Estimates, from a fitted model

Columns: ML-estimated volume per atom [Å³]; ML-estimated Debye temperature θ_D [K]; ML-estimated bulk modulus [GPa]; ML-estimated highest zone-center phonon frequency [cm⁻¹]
C<sub>4</sub>ClLiNiO<sub>4</sub> 15.84 307 26 1900
Na2Ge2O5 13.84 412 56 920
Br<sub>7</sub>GaS 33.4 123 9 410
CaCuLaS<sub>3</sub> 22.0 300 60 300
LaMn4Pd3O12 10.44 497 200 660
BeSe<sub>13</sub>Si<sub>3</sub>Tb<sub>4</sub> 24.0 240 54 510
Ca<sub>3</sub>NTi 25.1 343 49 340
DyLaMn<sub>4</sub> 19.39 240 63 250
B<sub>2</sub>Ba<sub>2</sub>CoO<sub>6</sub> (R-3m) 12.88 379 90 1200
AgCl<sub>2</sub>H<sub>8</sub>NO<sub>3</sub> 10.72 251 23 3100
SrIr3 18.14 197 170 220
Ce3Si2O8Br (C2/c) 14.50 411 120 950
CaPr2O4 15.27 398 110 570
NO<sub>3</sub>PScSr<sub>2</sub> 14.84 415 90 990
KTi2As2 22.2 260 48 330
CsRbH<sub>2</sub>C<sub>2</sub>O<sub>4</sub> 16.14 200 18 2600